Machine-learning estimates, not calculations

crystal  space group  case  functional  remark  result
tungsten disulfide (WS2)  P6_3/mmc  interstitial Zr (Zr_{i}) diffusion, bulk 2H, 2+ charge state  ML-predicted DFT (r2SCAN)  -  migration barrier 1.53 eV
HfZrO4  Pc  Hf on Zr's site next to Sr on Hf's site, an ordered alloy  ML-estimated hybrid DFT (HSE06)  shallow levels aren't counted  transition level above valence band (+2/+1) 0.54 eV
wurtzite GaN  P63mc  Mn on Ga's site next to interstitial C  estimated hybrid DFT (HSE06)  shallow levels aren't counted  transition level below conduction band (0/-1) 0.65 eV
gallium oxide (Ga2O3)  C2/m  interstitial I (I_{i}) diffusion, β-phase, 3+ charge state  ML-hybrid DFT (HSE06)  -  migration barrier 0.89 eV
beta-silicon carbide  -  nearest-neighbor Cu_{i}–V_{C} pair  ML-hybrid DFT (HSE06)  shallow levels aren't counted  transition level above valence band (+2/+1) 0.78 eV
2H-tungsten diselenide  -  nearest-neighbor C_{i}–As_{Se} pair  estimated hybrid DFT (HSE06)  shallow levels aren't counted  transition level below conduction band (0/-1) 0.03 eV
monoclinic zirconia  P2_1/c  nearest-neighbor O_{i}–Sr_{Zr} pair  ML-predicted hybrid DFT (HSE06)  -  binding energy (positive if they attract) (Sr_Zr(-2) + O_i(0) → Sr_Zr–O_i(-2)) 0.62 eV
rutile TiO2  P42/mnm  Sc on Ti's site next to interstitial Li  ML-predicted hybrid DFT (HSE06)  shallow levels aren't counted  transition level above valence band (+2/0) 0.3 eV
wurtzite zinc oxide  -  nearest-neighbor N_{i}–Li_{i} pair  surrogate hybrid DFT (HSE06)  -  binding energy (positive if they attract) (between neutral defects) 1.88 eV
low quartz (silica)  -  nearest-neighbor Fe_{i}–F_{O} pair  surrogate hybrid DFT (HSE06)  -  binding energy (positive if they attract) (F_O(0) + Fe_i(0) → F_O–Fe_i(0)) 1.59 eV
α-Al2O3  R-3c  interstitial Cu next to interstitial F  estimated hybrid DFT (HSE06)  -  binding energy (positive if they attract) (Cu_i(+3) + F_i(0) → Cu_i–F_i(+3)) 0.31 eV
zinc blende gallium arsenide  F-43m  nearest-neighbor Ni_{i}–Zr_{Ga} pair  ML-predicted hybrid DFT (HSE06)  -  binding energy (positive if they attract) (Fermi level at the conduction band's bottom) 0.14 eV
hexagonal La2O3  P-3m1  C on O's site next to a vacancy of O  estimated hybrid DFT (HSE06)  shallow levels aren't counted  transition level above valence band (-1/-2) 4.62 eV
yttrium oxide (Y2O3)  Ia-3  interstitial W (W_{i}) diffusion, bixbyite, 1+ charge state  surrogate DFT (r2SCAN)  -  migration barrier 1.94 eV
HfO2  Pca21  Ta on Hf's site next to W on Hf's site  ML-predicted hybrid DFT (HSE06)  shallow levels aren't counted  transition level above valence band (+2/+1) 3.32 eV
diamond-cubic germanium  -  defect pair of a vanadium interstitial and substitutional Bi  ML-predicted hybrid DFT (HSE06)  -  binding energy (positive if they attract) (Fermi level at mid-gap) -0.05 eV
HfSiO4  I41/amd  Au migration by the interstitial mechanism, zircon-type, charge +2  ML-predicted DFT (r2SCAN)  -  migration barrier 0.51 eV
silicon-I  -  nearest-neighbor Se_{Si}–Sb_{Si} pair  ML-estimated hybrid DFT (HSE06)  shallow levels aren't counted  transition level below conduction band (+1/0) 0.12 eV
BN  F-43m  Au migration by the interstitial mechanism, zinc-blende, charge -1  ML-predicted DFT (r2SCAN)  -  migration barrier 2.67 eV
wurtzite aluminum nitride  P6_3mc  nearest-neighbor Mn_{Al}–Ge_{Al} pair  ML-estimated hybrid DFT (HSE06)  shallow levels aren't counted  transition level above valence band (0/-2) 5.15 eV
scandium oxide (Sc2O3)  Ia-3  interstitial F (F_{i}) diffusion, bixbyite, 1- charge state  ML-hybrid DFT (HSE06)  -  migration barrier 1.39 eV
sphalerite (zinc sulfide)  -  nearest-neighbor Cr_{i}–Mo_{Zn} pair  surrogate hybrid DFT (HSE06)  shallow levels aren't counted  transition level above valence band (0/-1) 3.08 eV
zinc-blende CdTe  F-43m  Fe on Cd's site next to Zn on Cd's site  ML-hybrid DFT (HSE06)  -  binding energy (positive if they attract) (between neutral defects) 0.05 eV
β-Si3N4  P63/m  As on N's site next to Y on Si's site  ML-estimated hybrid DFT (HSE06)  -  binding energy (positive if they attract) (Fermi level at mid-gap) -0.16 eV